A machine-learned model estimated all of the following values to approximate the stated functional; they are not calculations or measurements. Some random noise has been added.

Entry for InP (F-43m) containing an extra Mn atom between lattice sites and an interstitial F atom as nearest neighbours (remark: all defects neutral): ML-predicted HSE06 pair binding energy = about 1.25 eV.
In the ML-predicted HSE06 description of the first-neighbour pair formed by W at an interstitial site and Pt on a host lattice site in diamond, the pair binding strength (energy by which the neutral pair lies below its separate neutral constituents) is 4.3 eV.
For a complex of a single In atom replacing Hf and the V_Zr defect at nearest-neighbour separation in Hf0.5Zr0.5O2 in hafnia's polar orthorhombic form, with Hf and Zr in alternate (001) planes (remark: all defects neutral), we find the ML-predicted HSE06 defect-defect binding energy to be -0.04 eV.
Density functional theory with ML-predicted HSE06 puts the neutral-pair binding energy (positive when the pair is more stable than its separate neutral parts) for Ag at an interstitial site in the first coordination shell of the Na-on-Hf substitution in HfSiO4 (I41/amd) at about 7.3 eV.
For the pair binding energy for As occupying one O site paired with a single Pt interstitial at nearest-neighbour distance in crystalline InGaZnO4, with Ga and Zn ordered in rows (remark: all defects neutral), the ML-predicted HSE06 value is 2.37 eV.
The binding energy (separated minus paired, all defects neutral) for the W_i defect and Li at a site normally held by In on neighbouring sites in In2O3 (Ia-3), according to ML-predicted HSE06, is 7.3 eV.
ML-predicted HSE06 | Pt occupying one Al site in the first coordination shell of Y on the Al sublattice in α-Al2O3 | association energy (energy released on pairing, with all species neutral) | 1.0 eV
For the nearest-neighbour pair of the C_O substitutional defect and the C-on-O substitution in CeO2 (Fm-3m), the defect-pair binding energy (all species neutral, positive for attraction) expected from ML-predicted HSE06 is 3.9 eV.
With the ML-predicted HSE06 functional, the pair dissociation energy (energy needed to split the neutral pair into isolated neutral defects) for the Pd-on-Mo substitution with the Ni interstitial as its nearest neighbour in bulk 2H-MoS2 works out to about 1.1 eV.
This section concerns the first-neighbour pair formed by the Hf-on-Te substitution and the Zn_Te substitutional defect in monolayer MoTe2, whose neutral complex binding energy in ML-predicted HSE06 is about 0.87 eV.
Our ML-predicted HSE06 estimate of the neutral-pair binding energy for substitutional C on the O site directly beside Cu at an interstitial site in HfSiO4 (I41/amd) is 4.5 eV.
Going by ML-predicted HSE06, the neutral binding energy (referenced to the two isolated neutral defects, positive if pairing is favoured) for an added Cr atom on top of the layer and an extra F atom on the monolayer side by side in monolayer WSe2 should be 3.3 eV.
As for Cl on the Te sublattice and substitutional Br on the Te site side by side in zinc-blende CdTe, the neutral-pair binding energy (positive when the pair is more stable than its separate neutral parts) with ML-predicted HSE06 comes out at 0.3 eV.
With the ML-predicted HSE06 functional, the binding energy (cost of moving the two defects far apart, all species neutral) for an interstitial F atom as a nearest neighbour of one Hf atom in an interstitial position in anatase TiO2 works out to about 4.0 eV.
ML-predicted HSE06 predicts the pair binding strength (energy by which the neutral pair lies below its separate neutral constituents) for a pair of adjacent defects in zinc-blende CdTe comprising a vacant Cd site and Se at a site normally held by Te to be about 0.21 eV.
Note on a defect pair in anatase TiO2 with the F_O substitutional defect next to the Cl_i defect: binding energy (drop in energy from two distant neutral defects to one neutral pair) with ML-predicted HSE06 is 2.9 eV.
With exchange and correlation described by ML-predicted HSE06, the binding energy (drop in energy from two distant neutral defects to one neutral pair) for P substituting for W directly beside one Pt atom in place of a host W atom in monolayer WSe2 is 1.3 eV.
ML-predicted HSE06 | the Cl-on-Sb substitution paired with the Br_Sb substitutional defect at nearest-neighbour distance in GaSb (F-43m) | pair binding energy (neutral charge states, negative if unbound) | 0.2 eV
